Estimated by a model fitted to DFT

{"formula": "tetragonal Mo5Ge3(110)/hexagonal Ru(0001)", "xc": "surrogate r²SCAN+rVV10", "work of separation W_sep [J m⁻²]": 4.5}
{"formula": "cubic V3Sn(100)/tetragonal In(110)", "xc": "surrogate r²SCAN+rVV10", "work of separation W_sep [J m⁻²]": 2.14}
{"formula": "tetragonal CoSn2(110)/cubic Pt(100)", "xc": "surrogate r²SCAN+rVV10", "work of separation W_sep [J m⁻²]": 3.61}
{"formula": "rhombohedral PdCoO2(01-12)/rhombohedral CuAlO2(01-12)", "xc": "surrogate r²SCAN+rVV10", "remark": "this method failed a lab check: work of separation", "work of separation W_sep [J m⁻²]": 2.82}
{"formula": "cubic Au(110)/orthorhombic LiB3O5(100)", "xc": "surrogate r²SCAN+rVV10", "remark": "this method failed a lab check: work of separation", "work of separation W_sep [J m⁻²]": 0.63}
{"formula": "tetragonal Pt3Ge(101)/cubic V(111)", "xc": "surrogate r²SCAN+rVV10", "work of separation W_sep [J m⁻²]": 5.25}
{"formula": "Ca(111) on N-ended Ta2N(−12−11) (ε-Fe2N structure)", "xc": "surrogate r²SCAN+rVV10", "remark": "this method has passed no lab check, and failed one on pairs that react", "work of separation W_sep [J m⁻²]": 1.99}
{"formula": "orthorhombic YGe(001)/tetragonal MoO2(101)", "xc": "surrogate r²SCAN+rVV10", "work of separation W_sep [J m⁻²]": 2.1}
{"formula": "orthorhombic MoO3(100)/tetragonal Ga2AsP(100) [zincblende (110)]", "xc": "surrogate r²SCAN+rVV10", "work of separation W_sep [J m⁻²]": 0.46}
{"formula": "I4/mmm NbPd3(001) on Cmcm ScGe2(001)", "xc": "surrogate r²SCAN+rVV10", "work of separation W_sep [J m⁻²]": 3.5}
{"formula": "Im-3m W(100) on Fm-3m Li2S(110)", "xc": "surrogate r²SCAN+rVV10", "remark": "this method failed a lab check: work of separation", "work of separation W_sep [J m⁻²]": 1.43}
{"formula": "Im-3m Nb(111) on Fm-3m HoN(100)", "xc": "surrogate r²SCAN+rVV10", "remark": "this method failed a lab check: work of separation", "work of separation W_sep [J m⁻²]": 2.67}
{"formula": "tetragonal Pd4Se(001)/cubic LiBr(100)", "xc": "surrogate r²SCAN+rVV10", "remark": "this method failed a lab check: work of separation", "work of separation W_sep [J m⁻²]": 0.84}
{"formula": "tetragonal V3B2(110)/cubic NbN(100)", "xc": "surrogate r²SCAN+rVV10", "work of separation W_sep [J m⁻²]": 3.94}
{"formula": "cubic DyH2(110)/cubic KF(100)", "xc": "surrogate r²SCAN+rVV10", "remark": "this method failed a lab check: work of separation", "work of separation W_sep [J m⁻²]": 0.36}
{"formula": "rhombohedral BaGeF6(10-10)/cubic BaF2(111)", "xc": "surrogate r²SCAN+rVV10", "work of separation W_sep [J m⁻²]": 0.36}
{"formula": "cubic ZrO2(111)/cubic BeSe(111)A", "xc": "surrogate r²SCAN+rVV10", "work of separation W_sep [J m⁻²]": 1.81}
{"formula": "tetragonal Hf3Ge2(110)/rhombohedral NaLuS2(0001)", "xc": "surrogate r²SCAN+rVV10", "remark": "this method failed a lab check: work of separation", "work of separation W_sep [J m⁻²]": 0.82}
{"formula": "Immm Ti3B4(001) on P63/mmc AlTi4N3(0001)", "xc": "surrogate r²SCAN+rVV10", "work of separation W_sep [J m⁻²]": 3.54}
{"formula": "Pmmn Ag3Sn(100) on P-3m1 La2O2S(0001)", "xc": "surrogate r²SCAN+rVV10", "remark": "this method failed a lab check: work of separation", "work of separation W_sep [J m⁻²]": 0.6}
{"formula": "cubic VRh3(100)/tetragonal Si3Ge(110) [diamond structure (100)]", "xc": "surrogate r²SCAN+rVV10", "remark": "this method failed a lab check: work of separation", "work of separation W_sep [J m⁻²]": 4.6}
{"formula": "tetragonal Nb3Si2(110)/orthorhombic ZrGe(001)", "xc": "surrogate r²SCAN+rVV10", "work of separation W_sep [J m⁻²]": 3.18}
{"formula": "P63/mmc Hf(10-11) on Pnma K2SO4(100)", "xc": "surrogate r²SCAN+rVV10", "remark": "this method failed a lab check: work of separation", "work of separation W_sep [J m⁻²]": 0.82}
{"formula": "Pm-3n V3Sn(100) on P63/mmc Os(0001)", "xc": "surrogate r²SCAN+rVV10", "work of separation W_sep [J m⁻²]": 4.67}